Estimates, from a fitted model

// pyrochlore La2Ir2O7: ML-estimated Debye temperature is 400 K